Machine-learning estimates, not calculations

| crystal | theory | remark | ideal work of separation [J/m^2] |
|---|---|---|---|
| trigonal Sc2C(0001)/hexagonal MgTe(10-10) | ML-r2SCAN+rVV10 | this method failed a lab check: work of separation | 1.31 |
| cubic GeTe(111)/α-ThSiO4(100) | ML-r2SCAN+rVV10 | - | 0.48 |